VPa3O6 in P-1 / ML-HSE06 / predicted band gap 0.22 eV
GaScAg2S4 in I-4 / ML-HSE06 / predicted band gap 2.86 eV
Be5Cu9AgSi5Te20 in I-4 / ML-HSE06 / predicted band gap 1.30 eV
RhGa3O6 in R3 / ML-HSE06 / predicted band gap 3.81 eV
Ir3Tl2TiLi3Se10 in P-1 / ML-HSE06 / predicted band gap 1.25 eV
RbSb in P2_12_12_1 / ML-G0W0 with spin-orbit coupling / predicted band gap 1.38 eV
PdCo2GaZn2Al2 in P4/mmm / ML-HSE06 / predicted band gap 0.00 eV
Zn14TiTe16 in Pma2 / ML-HSE06 / predicted band gap 1.63 eV
Cs2SiTe3 in C2/m / ML-HSE06 / predicted band gap 1.97 eV
Sb2TeS2 in C2/m / ML-HSE06 / predicted band gap 1.20 eV
CuCr2Al2KSb2O16 in Imm2 / ML-HSE06 / predicted band gap 2.21 eV
Re6Mg4O19 in I23 / ML-HSE06 / predicted band gap 0.10 eV
MgVN2 in P2/c / ML-HSE06 / predicted band gap 1.08 eV
Ge3Ta2S8 in P-3m1 / ML-HSE06 / predicted band gap 0.04 eV
MnCaCsCl5 in C2/c / ML-HSE06 / predicted band gap 5.83 eV
Sc10Th2As8Se5 in R3 / ML-HSE06 / predicted band gap 0.00 eV
Os3NbTi3Ca7O21 in Cm / ML-HSE06 / predicted band gap 0.50 eV
TaTiBaLiO6 in P2_1 / ML-DD-r²SCANH with spin-orbit coupling / predicted band gap 4.75 eV
Sc3SiO6 in P21/m / ML-HSE06 / predicted band gap 1.35 eV
Ga5Ti4Ag in C2 / ML-HSE06 / predicted band gap 0.00 eV
In3AsS2 in Pmma / ML-HSE06 / predicted band gap 0.99 eV
CuPd7O14 in P21 / ML-HSE06 / predicted band gap 0.54 eV
CsBiWO8Se in I-4 / ML-HSE06 / predicted band gap 4.72 eV
BeZn4Se5 in I-4m2 / ML-HSE06 / predicted band gap 2.77 eV
RuLaSbO6 in P312 / ML-HSE06 / predicted band gap 2.03 eV
Tl2PCdScTe4 in R3m / ML-HSE06 / predicted band gap 0.55 eV
C8H10Rb2N2Zn in C2/c / ML-HSE06 / predicted band gap 5.97 eV
C4H18Ga10N2 in C2/c / ML-HSE06 / predicted band gap 3.45 eV
CsHgCl3 in P63/mmc / ML-HSE06 / predicted band gap 3.22 eV
Pt2SrO3 in Cmmm / ML-HSE06 / predicted band gap 1.12 eV
Sn3Cs2I2Cl6 in C2/m / ML-HSE06 / predicted band gap 2.33 eV
Sr2SiN2Br2 in C2/m / ML-HSE06 / predicted band gap 4.46 eV